{"compound": "AlGaN2 (000-1)–V5Si3 interface", "method": "ML-r2SCAN", "interfacial energy [J/m^2]": 2.10}
{"compound": "AlN (000-1)–GdB2 interface", "method": "ML-r2SCAN", "interfacial energy [J/m^2]": 1.61}